Surrogate-model predictions

ML-estimated r²SCAN+rVV10 predicts that the orthorhombic IrSi(011)/hexagonal Ti₂AlC(0001) interface has a work of interfacial separation of 4.6 J/m^2.

ML-estimated r²SCAN+rVV10 predicts that the orthorhombic Pd₃Te₂(010)/tetragonal Ca₂ZnN₂(001) interface (remark: this method failed a lab check: work of separation) has a work of interfacial separation of 1.23 J/m^2.

ML-estimated r²SCAN+rVV10 predicts that the cubic InSb(110)/orthorhombic Ba₂ZnAs₂(010) interface has a work of interfacial separation of 0.48 J/m^2.

ML-estimated r²SCAN+rVV10 gives Hf(0001)/α-MoB-type MoB(110) (remark: this method has passed no lab check, and failed one on pairs that react) a work of separation (WoS) of 4.66 J/m^2.

ML-estimated r²SCAN+rVV10 gives I4/mmm In(110) on P63/mmc Hf2S(10-10) a work of interfacial separation of 1.85 J/m^2.

ML-estimated r²SCAN+rVV10 predicts that the orthorhombic NbB(001)/rhombohedral BiFeO₃(112̄0) interface (remark: this method failed a lab check: work of separation) has a work of interfacial separation of 2.98 J/m^2.

ML-estimated r²SCAN+rVV10 predicts that P-6m2 NbN(10-12) on P63/mmc Hf3Al3C5(0001) has a work of interfacial separation of 3.08 J/m^2.

ML-estimated r²SCAN+rVV10 predicts that the cubic LaCd(110)/tetragonal Ba₂PbO₄(110) interface (remark: this method failed a lab check: work of separation) has a work of interfacial separation of 3.36 J/m^2.

ML-estimated r²SCAN+rVV10 gives the monoclinic Ta₂Te₃(201̄)/cubic CdS(110) interface (remark: this method failed a lab check: work of separation) a work of interfacial separation of 0.26 J/m^2.

ML-estimated r²SCAN+rVV10 gives W(110) on MoO2(−101) (tugarinovite structure) (remark: this method has passed no lab check, and failed one on pairs that react) a work of separation (WoS) of 3.24 J/m^2.

ML-estimated r²SCAN+rVV10 predicts that I-42m Cu2CdGeTe4(001) on F-43m CdS(100) has a work of interfacial separation of 1.2 J/m^2.

ML-estimated r²SCAN+rVV10 gives P4/nmm TaMoN(001) on P-4m2 Si3Ge(112) [diamond structure (110)] (remark: this method failed a lab check: work of separation) a work of interfacial separation of 1.9 J/m^2.

ML-estimated r²SCAN+rVV10 gives the hexagonal Zr₃Al₃C₅(0001)/orthorhombic ThSe₂(001) interface (remark: this method failed a lab check: work of separation) a work of interfacial separation of 1.5 J/m^2.

ML-estimated r²SCAN+rVV10 gives Al(001)/Al-terminated 211 MAX-type Ti₂AlN(0001) (remark: this method has passed no lab check, and failed one on pairs that react) a work of separation (WoS) of 2.26 J/m^2.

ML-estimated r²SCAN+rVV10 predicts that the hexagonal PbI₂(0001) [4H polytype]/cubic C(111) interface has a work of interfacial separation of 0.58 J/m^2.

ML-estimated r²SCAN+rVV10 predicts that the orthorhombic Y₄C₅(010)/cubic BaTe(100) interface (remark: this method failed a lab check: work of separation) has a work of interfacial separation of 0.89 J/m^2.

ML-estimated r²SCAN+rVV10 predicts that the hexagonal Sc₅Si₃(0001)/simple cubic Po(100) interface has a work of interfacial separation of 2.19 J/m^2.

ML-estimated r²SCAN+rVV10 gives the monoclinic Pt₃Si(111̄)/delafossite PtCoO₂(011̄2) interface a work of interfacial separation of 2.23 J/m^2.

ML-estimated r²SCAN+rVV10 gives the hexagonal NbN(101̄0)/hexagonal YCuO₂(112̄2) interface (remark: this method failed a lab check: work of separation) a work of interfacial separation of 1.36 J/m^2.

ML-estimated r²SCAN+rVV10 predicts that P6/mmm YB2(10-11) on P42/mnm CoF2(100) (remark: this method failed a lab check: work of separation) has a work of interfacial separation of 2.64 J/m^2.

ML-estimated r²SCAN+rVV10 gives the hexagonal close-packed Lu(101̄0)/monoclinic Ni₅Ge₃(110) interface a work of interfacial separation of 3.98 J/m^2.

ML-estimated r²SCAN+rVV10 gives I-42d CuInTe2(110) on F-43m NbRuSb(110) a work of interfacial separation of 1.98 J/m^2.

ML-estimated r²SCAN+rVV10 predicts that the tetragonal YSi₂(101)/fcc Cu(100) interface has a work of interfacial separation of 2.55 J/m^2.

ML-estimated r²SCAN+rVV10 gives the monoclinic TaAs₂(201̄)/tetragonal Ni₂B(101) interface a work of interfacial separation of 2.71 J/m^2.